Machine-learning estimates, not calculations

wurtzite ZnO (P6_3mc, hexagonal), indium-zinc pair (In_Zn–Zn_i) by surrogate HSE06 (remark: shallow levels aren't counted) → transition level above valence band (+3/+1) 2.22 eV
alpha-Al2O3 (R-3c), C on O's site next to In on Al's site by ML-predicted HSE06 → binding energy (positive if they attract) (C_O(+2) + In_Al(0) → C_O–In_Al(+2)) 0.6 eV
3C-SiC, chlorine-tin pair (Cl_C–Sn_C) by ML-estimated HSE06 (remark: shallow levels aren't counted) → transition level below conduction band (+2/+1) 0.56 eV
zinc blende ZnSe, In_i diffusion, q = +1 by ML-predicted HSE06 → migration barrier 0.94 eV
diamond-cubic Ge, indium-nickel pair (In_Ge–Ni_i) by ML-predicted HSE06 → binding energy (positive if they attract) (between neutral defects) 0.39 eV
beta-Si3N4, scandium-zirconium pair (Sc_Si–Zr_Si) by estimated HSE06 (remark: shallow levels aren't counted) → transition level above valence band (0/-1) 0.68 eV
ZrO2 (P42/nmc), Fe migration by the interstitial mechanism, tetragonal, charge 0 by estimated r2SCAN → migration barrier 1.36 eV
hcp Ru, ruthenium-vacancy-assisted migration of ruthenium-site oxygen by ML-estimated r2SCAN → migration barrier 1.65 eV